Surrogate-model predictions

crystal, case, method, binding energy at E_F = the conduction band's bottom [eV]
3C-SiC, nearest-neighbour pair of Cr occupying one Si site and a vacancy on the C sublattice, estimated HSE06, 2.3